ML-DFT-r2SCAN gives SrLa7Fe12As16Pd4 [P-3] a ħω_p of 1.33 eV.